Machine-learning estimates, not calculations

NdZn(110)/RbSmO2(0001) / ML-estimated r2SCAN+rVV10 (remark: this method failed a lab check: work of separation) / W_sep 0.29 J m-2
Fm-3m Rh(110) on P-421c Pd4Se(100) / ML-estimated r2SCAN+rVV10 / W_sep 3.85 J m-2
Co2FeAl(100)/triiron silicide (100) / ML-estimated r2SCAN+rVV10 / W_sep 5.79 J m-2
RbLaS2(0001)/lead selenide (111) / ML-estimated r2SCAN+rVV10 / W_sep 0.83 J m-2
I-42m V3S(101) on I4/mcm V5Si3(101) / ML-estimated r2SCAN+rVV10 / W_sep 4.82 J m-2
scandium diboride (0001)/rhombohedral alumina(0001) / ML-estimated r2SCAN+rVV10 (remark: this method failed a lab check: work of separation) / W_sep 1.96 J m-2
chromium(110) in contact with dimolybdenum nitride (100) / ML-estimated r2SCAN+rVV10 (remark: this method has passed no lab check, and failed one on pairs that react) / W_sep 3.94 J m-2
rhodium(III) sulfide (100)/InGaAs2(001) [zincblende (100)] / ML-estimated r2SCAN+rVV10 / W_sep 1.26 J m-2
lanthanum copper oxyselenide (102)/lithium zinc phosphide (110) / ML-estimated r2SCAN+rVV10 / W_sep 0.88 J m-2
P4/mmm K2PdCl4(100) on R-3m KLuS2(0001) / ML-estimated r2SCAN+rVV10 / W_sep 0.79 J m-2
dicobalt boride (211)/BaAg5(11-21) / ML-estimated r2SCAN+rVV10 / W_sep 2.34 J m-2
cesium tellurium bromide (100)/zinc diarsenide (100) / ML-estimated r2SCAN+rVV10 / W_sep 0.28 J m-2